{"formula": "ZrMg5Sn2", "sg": "Immm", "xc": "ML-r2SCAN", "solar absorptivity of the opaque material [%]": 39.9}
{"formula": "Au4AlGe", "sg": "C2/c", "xc": "ML-r2SCAN", "solar absorptivity of the opaque material [%]": 25.3}
{"formula": "Ta4GeSi3", "sg": "P63/mmc", "xc": "ML-r2SCAN", "solar absorptivity of the opaque material [%]": 43.7}
{"formula": "RhMg2B6", "sg": "Pbam, No. 55", "xc": "ML-r2SCAN", "solar absorptivity of the opaque material [%]": 57.8}